Estimated by a model fitted to DFT

compound; theory; remark; W_sep [J/m2]
Pm-3m Sc3InN(110) on P4/mbm Ta3B2(100); ML-r2SCAN+rVV10; -; 3.41
cubic RhSi(100) on top of PbFCl-type LaSF(001); ML-r2SCAN+rVV10; this method failed a lab check: work of separation; 1.11
fcc Au(100) on top of tetragonal LiOH(001); ML-r2SCAN+rVV10; this method failed a lab check: work of separation; 0.36
C2/m NbAs2(20-1) on R-3m RbHoO2(10-11); ML-r2SCAN+rVV10; this method failed a lab check: work of separation; 0.72
Pnnm CuSe2(010) on I4/m Hf5Te4(100); ML-r2SCAN+rVV10; -; 0.72
tetragonal Hf3Te2(001) on top of α-CdP2(010); ML-r2SCAN+rVV10; this method failed a lab check: work of separation; 0.34
orthorhombic Ag2GeS3(100) on top of ferroelectric orthorhombic HfO2(110); ML-r2SCAN+rVV10; -; 0.7
tetragonal SrS2(112) on top of rocksaline MgMoN2(10-12); ML-r2SCAN+rVV10; -; 1.17
hexagonal HfB2(0001) on top of hexagonal Mo2GaC(0001); ML-r2SCAN+rVV10; -; 6.87
rhombohedral Sr2NI(10-11) on top of trigonal HfS2(0001); ML-r2SCAN+rVV10; -; 0.26
TaN(10-11) [P-62m] on top of tetragonal AgGaSe2(101); ML-r2SCAN+rVV10; this method failed a lab check: work of separation; 1.36
Fd-3m Si(110) on Pnma GdGaO3(100); ML-r2SCAN+rVV10; -; 1.99
hexagonal WC(10-11) on top of orthorhombic Rb2PtS2(011); ML-r2SCAN+rVV10; this method failed a lab check: work of separation; 0.9
Al(001)/PtCoO2(11−20) (delafossite type); ML-r2SCAN+rVV10; this method has passed no lab check, and failed one on pairs that react; 3.32
tetragonal Mo5Si3(100) on top of hexagonal NbSi2(10-10); ML-r2SCAN+rVV10; -; 4.26
hexagonal Ta2AlC(0001) on top of hexagonal Zr5Al3C(10-10); ML-r2SCAN+rVV10; -; 4.41
Td-WTe2(001) on top of cubic Nb3Ge(111); ML-r2SCAN+rVV10; -; 1.87
P-3m1 Ag2F(01-11) on Fm-3m Pt(100); ML-r2SCAN+rVV10; -; 2.26
P-3m1 HfTe2(0001) on Pm-3m Sc3InN(111); ML-r2SCAN+rVV10; -; 1.1
tetragonal SnO2(110) on top of cubic ScAuSn(100); ML-r2SCAN+rVV10; -; 1.88
orthorhombic ZrSi(010) on top of tetragonal Nb5Se4(110); ML-r2SCAN+rVV10; -; 1.42
cubic SrTl(110) on top of orthorhombic LaGaO3(100); ML-r2SCAN+rVV10; this method failed a lab check: work of separation; 1.59
cubic HfW2(110) on top of cubic Ba3SnO(100); ML-r2SCAN+rVV10; -; 2.25
C2/m CuAl(11-2) on Fm-3m ScSb(100); ML-r2SCAN+rVV10; -; 1.47